crystal	theory	remark	formation energy E_f [eV atom⁻¹]
amorphous B66Mg19Si15 oxide	ML-r2SCAN+rVV10	a learned potential made the glass	-2.67
zirconium-palladium amorphous alloy (69 at.% Zr and 31 at.% Pd)	ML-r²SCAN	a learned potential made the glass	-0.34